Values estimated by a neural network.

ML-HSE06 hybrid DFT run on Mg₃Fe₄Mo₆O₂₄ [P1̄] finished: electronic permittivity = 4.03
ML-r2SCANh run on Mg3ZnSi3As6Te [P-1] finished: electronic permittivity = 8.2
ML-r2SCAN meta-GGA run on Ba6Cd7H26 [C2/c] finished: electronic permittivity = 4.44
ML-B3LYP run on Ga₂Ti₈SiO₂₁ [Imm2] finished: electronic permittivity = 4.62
ML-r2SCAN meta-GGA run on RbTlSO₄ [P1̄] finished: electronic permittivity = 2.77
ML-HSE06 hybrid DFT run on CrTe₃O₁₂ [P2₁] finished: electronic permittivity = 4.16
ML-HSE06 hybrid DFT run on RbCa12Si4O18(SO4)2F [R3m] finished: electronic permittivity = 2.64
ML-r2SCAN meta-GGA run on TiBeSeO₅ [Cmcm] finished: electronic permittivity = 4.60
ML-HSE06 hybrid DFT run on Li₂Ni₂O₃ [I2₁3] finished: electronic permittivity = 4.38
ML-HSE06 hybrid DFT run on YCo₂ScO₆ [P31m] finished: electronic permittivity = 5.18
ML-r2SCAN and r2SCAN+rVV10 run on InTeSe [P2₁/c] finished: electronic permittivity = 12.5
ML-HSE06 hybrid DFT run on C₂₈H₂₄N₂O₄S₄ [P4₂/nnm] finished: electronic permittivity = 3.28
ML-r2SCAN and r2SCAN+rVV10 run on Be₆Cd₃B₂Te₉S₃ [P3] finished: electronic permittivity = 7.01
ML-r2SCAN and r2SCAN+rVV10 run on SrIn₂Te₂Se₂ [Cccm] finished: electronic permittivity = 6.95
ML-r2SCANh run on Pt2TiO6 [P2/m] finished: electronic permittivity = 7.81
ML-r2SCAN meta-GGA run on LaHoSiO₄Se [Pbcm] finished: electronic permittivity by r2SCAN = 4.82
ML-HSE06 hybrid DFT run on HgAuBr₃ [Cm] finished: electronic permittivity = 4.42
ML-HSE06 hybrid DFT run on Ca2P2Se6 [R-3] finished: electronic permittivity = 5.20
ML-r2SCAN meta-GGA run on CdGaAsS [Pmm2] finished: electronic permittivity by r2SCAN = 8.5
ML-r2SCAN meta-GGA run on WN₂ (tungsten dinitride) [P6₃/mmc] finished: electronic permittivity = 13.9
ML-HSE06 hybrid DFT run on RbNPdO₃ [C2/m] finished: electronic permittivity = 3.00
ML-HSE06 hybrid DFT run on Mg₃(GaO₃)₂ [Pnnm] finished: electronic permittivity = 3.15
ML-r2SCAN and HSE06 run on Bi₂Cu₅Al₄O₁₄ [P1̄] finished: electronic permittivity = 4.15
ML-r2SCAN meta-GGA run on CsBa₂BiO₅ [Cm] finished: electronic permittivity = 3.90
ML-r2SCANh run on Rb₂CdO₂ [P2₁/c] finished: electronic permittivity = 3.21
ML-r2SCAN meta-GGA run on CsSi [P42/nmc] finished: electronic permittivity by r2SCAN = 5.63
ML-r2SCAN meta-GGA run on LiInS2 [I-42d] finished: electronic permittivity by r2SCAN = 4.61
ML-HSE06 hybrid DFT run on ordered Mg₀.₂Cd₀.₈S [R3m] finished: electronic permittivity = 4.83
ML-r2SCAN meta-GGA run on NaLuF₄ (sodium lutetium fluoride) [Pbcn] finished: electronic permittivity by r2SCAN = 2.15
ML-HSE06 hybrid DFT run on LaAg₅F₈ [I4̄m2] finished: electronic permittivity = 2.93
ML-r2SCAN meta-GGA run on MgCd2Si2SnP2N4 [P21] finished: electronic permittivity = 6.72
ML-HSE06 hybrid DFT run on CrH2As3O10·2H2O [P2/c] finished: electronic permittivity = 2.79